Estimated by a model fitted to DFT

surrogate r2SCAN+rVV10 predicts that orthorhombic CrB(021) with a bcc Mo(100) overlayer has a work per unit area to separate the interface into two free surfaces of 6.46 J m-2.
surrogate r2SCAN+rVV10 gives P63/mmc AlTi4N3(0001) on P42/mnm GeO2(101) (remark: this method failed a lab check: work of separation) a work per unit area to separate the interface into two free surfaces of 5.95 J m-2.
surrogate r2SCAN+rVV10 gives Fm-3m Na2O(110) on I-42d CuGaS2(110) a work per unit area to separate the interface into two free surfaces of 1.49 J m-2.
surrogate r2SCAN+rVV10 gives tetragonal Cu2CdSiTe4(001) with a tetragonal CdSnAs2(100) overlayer a work per unit area to separate the interface into two free surfaces of 0.55 J m-2.